Compound & Symmetry & Case & Theory & Remark & Result \\
\hline
cubic ZnTe(111)A/cubic BeSe(111)A heterojunction & - & - & ML-r2SCAN+rVV10 with HSE06 band edges & - & valence band lineup (ZnTe measured from BeSe) 0.90 eV \\
rhombohedral La3Rh7Zn2 & R-3m, #166 & paired Rh-on-Zn and Zn-on-Rh antisites, charge: 0 & ML-DFT-r2SCAN & - & antisite pair formation energy (nearby sites) 0.72 eV \\
monoclinic Ca5P4V & P2_1/m, #11 & (001) facet & ML-DFT-r2SCAN & - & work function Φ 2.30 eV \\
tetragonal As2Mg & I4_122, #98 & Mo_As defect & ML-r2SCAN+rVV10 with HSE06 band edges & further charges may be stable & (0/+) defect level above the top of the valence band 0.74 eV \\
KPt4Sb2 & P42/mnm & - & ML-r2SCAN+rVV10 & - & estimated E_gap 0.00 eV \\
rhombohedral MgO3Pt & R-3, #148 & - & ML-DFT-r2SCAN & - & ε∞ (r2SCAN) 5.55 \\
AlGaN (25% Al)/InAlN (6.25% In) heterostructure grown on Al0.1875Ga0.8125N(0001) & - & - & ML-HSE06 with spin–orbit coupling & this method failed a lab check & conduction band lineup (In0.0625Al0.9375N measured from Al0.25Ga0.75N) 0.70 eV \\
amorphous Si63B20Au9Ba8 oxynitride with 48% N & - & - & ML-r2SCAN+rVV10 & a learned potential made the glass & gravimetric density 3.35 g/cc \\